Machine-learning estimates for real and hypothetical materials (not first-principles results):

ML-r2SCAN gives ReB2 on top of InAs (100) an interfacial energy γ of 2.56 J m⁻². ML-r2SCAN predicts that Mo2B on top of Si (100), with Cl segregation has an interfacial energy γ of 1.23 J m⁻². ML-r2SCAN predicts that Na on InGaP2(001) has an interfacial energy γ of -0.54 J m⁻². ML-r2SCAN gives PtTe2 on AlGaN2(0001) an interfacial energy γ of 1.43 J m⁻². ML-r2SCAN predicts that ZrW2 on Ga2AsP(110) has an interfacial energy γ of 0.19 J m⁻². ML-r2SCAN predicts that TiN on InAlAs2(001) has an interfacial energy γ of 1.63 J m⁻². ML-r2SCAN gives CoGa on AlGaAs2(110) an interfacial energy γ of 0.99 J m⁻². ML-r2SCAN predicts that IrGe on top of 4H-SiC (000-1) has an interfacial energy γ of 1.24 J m⁻². ML-r2SCAN predicts that ErSi on H-terminated diamond(110) has an interfacial energy γ of 0.47 J m⁻². ML-r2SCAN predicts that Mg2Cu on AlN(000-1) has an interfacial energy γ of 1.55 J m⁻². ML-r2SCAN predicts that Ca2N on top of InAlAs2 (110) has an interfacial energy γ of -0.60 J m⁻². ML-r2SCAN predicts that Mo5Si3 on BP(001) has an interfacial energy γ of 1.77 J m⁻². ML-r2SCAN gives LaZn on ZnO(0001) an interfacial energy γ of -3.69 J m⁻². ML-r2SCAN predicts that VRh3 on H-terminated diamond(111) has an interfacial energy γ of 1.31 J m⁻². ML-r2SCAN gives PdZn on top of AlN (000-1) an interfacial energy γ of 2.12 J m⁻². ML-r2SCAN gives VPd2 on top of InP (100) an interfacial energy γ of -0.06 J m⁻².